Estimated by a model fitted to DFT

According to estimated r2SCAN+rVV10, the B-terminated YB2(0001) (aluminium diboride type)/La(001) interface (remark: this method has passed no lab check, and failed one on pairs that react) has a work of separation (WoS) of 4.5 J m⁻².
According to estimated r2SCAN+rVV10, the B-terminated ReB2(0001) (rhenium diboride type)/Be(0001) interface (remark: this method has passed no lab check, and failed one on pairs that react) has a work of separation (WoS) of 2.1 J m⁻².
According to estimated r2SCAN+rVV10, the tetragonal RuO2(101)/cubic Cu(100) interface has a work of interfacial separation of 1.9 J m⁻².
According to estimated r2SCAN+rVV10, the cubic Ca2Nb2O7(110)/rhombohedral RbDyO2(10-14) interface has a work of interfacial separation of 1 J m⁻².
At the estimated r2SCAN+rVV10 level, Cmcm ScSi(001) on R32 Ni3S2(10-11) shows a work of interfacial separation of 2.1 J m⁻².
At the estimated r2SCAN+rVV10 level, the cubic Li(111)/trigonal HfSe2(0001) interface (remark: this method failed a lab check: work of separation) shows a work of interfacial separation of 1.3 J m⁻².
According to estimated r2SCAN+rVV10, the trigonal Zr5Te6(10-10)/cubic Co2MnGe(111) interface has a work of interfacial separation of 2.7 J m⁻².
According to estimated r2SCAN+rVV10, Fd-3m La2Zr2O7(110) on Cmc21 Rb2S3(100) has a work of interfacial separation of 0.5 J m⁻².
According to estimated r2SCAN+rVV10, the orthorhombic AuSn4(110)/cubic CdTe(100) interface (remark: this method failed a lab check: work of separation) has a work of interfacial separation of 0.7 J m⁻².
At the estimated r2SCAN+rVV10 level, the cubic LaAlO3(110)/trigonal BaSb2O6(10-12) interface shows a work of interfacial separation of 1.6 J m⁻².
According to estimated r2SCAN+rVV10, the trigonal Li2CeN2(0001)/orthorhombic Rb2PtS2(011) interface has a work of interfacial separation of 0.5 J m⁻².
At the estimated r2SCAN+rVV10 level, the cubic LaNi2(111)/cubic Fe(110) interface shows a work of interfacial separation of 2.9 J m⁻².
At the estimated r2SCAN+rVV10 level, Tl(0001) on C(111) (diamond structure) (remark: this method failed its lab check) shows a work of separation (WoS) of 0.7 J m⁻².
At the estimated r2SCAN+rVV10 level, the hexagonal Os(0001)/tetragonal Mo5Si3(100) interface shows a work of interfacial separation of 5 J m⁻².
At the estimated r2SCAN+rVV10 level, the rhombohedral ZnGeO3(0001)/tetragonal PbTiO3(100) interface shows a work of interfacial separation of 1.3 J m⁻².
According to estimated r2SCAN+rVV10, Pm-3m Pd3Sn(110) on I-42d CaGeN2(001) (remark: this method failed a lab check: work of separation) has a work of interfacial separation of 2.2 J m⁻².
At the estimated r2SCAN+rVV10 level, the monoclinic Nb2Se3(10-1)/trigonal Ni2In3(01-11) interface shows a work of interfacial separation of 0.9 J m⁻².
According to estimated r2SCAN+rVV10, the monoclinic HfTe3(001)/cubic PbS(100) interface (remark: this method failed a lab check: work of separation) has a work of interfacial separation of 0.4 J m⁻².
At the estimated r2SCAN+rVV10 level, P-3m1 NiTe2(0001) on P63/mmc Ti3Al(0001) shows a work of interfacial separation of 2.2 J m⁻².
According to estimated r2SCAN+rVV10, C2/m NbAs2(001) on P4/mmm K2PdCl4(111) (remark: this method failed a lab check: work of separation) has a work of interfacial separation of 1.6 J m⁻².
At the estimated r2SCAN+rVV10 level, the hexagonal Zn(0001)/monoclinic Pt5Se4(001) interface shows a work of interfacial separation of 1.3 J m⁻².
At the estimated r2SCAN+rVV10 level, the SiC(11−20) (4H structure)/Ce(001) interface (remark: this method failed its lab check) shows a work of separation (WoS) of 3.2 J m⁻².
At the estimated r2SCAN+rVV10 level, the cubic LaN(100)/cubic RbBr(100) interface shows a work of interfacial separation of 0.3 J m⁻².
At the estimated r2SCAN+rVV10 level, the tetragonal V3B2(201)/orthorhombic YScO3(001) interface (remark: this method failed a lab check: work of separation) shows a work of interfacial separation of 2.8 J m⁻².